Calculated results with some random noise added

approximate hybrid DFT (HSE06) run on wurtzite aluminium nitride in P6₃mc, complex of boron incorporated on the aluminum sublattice and calcium incorporated on the aluminum sublattice finished: acceptor ionization energy (0/1-) = 1.66 eV
approximate hybrid DFT (HSE06) run on monoclinic hafnium(IV) oxide, complex of aluminum incorporated on the hafnium sublattice and strontium incorporated on the hafnium sublattice (remark: the host may rearrange around Al_Hf–Sr_Hf(+1); a lower state of Al_Hf–Sr_Hf(+1) may be missing; the host may rearrange around Al_Hf–Sr_Hf(0)) finished: donor ionization energy (1+/0) = 5.05 eV